crystal & symmetry & theory & modulus of rigidity (G) [GPa] \\
\hline
Mg3Co9Sb20Rh2 & P2/m & ML-r2SCAN & 59 \\